Machine-learning estimates, not calculations

Fm-3m TaN(100) on Fm-3m RbBr(100)
functional: ML-r²SCAN+rVV10
remark: this method failed a lab check: work of separation
work of separation: 0.4 J/m²

body-centered cubic W(110)/hexagonal MoTe₂(0001)
functional: ML-r²SCAN+rVV10
remark: this method failed a lab check: work of separation
work of separation: 1.4 J/m²

CaHI(001)/SrTiO₃(110)
functional: ML-r²SCAN+rVV10
work of separation: 0.3 J/m²

TaAs₂(20-1)/TiC(100)
functional: ML-r²SCAN+rVV10
work of separation: 1.4 J/m²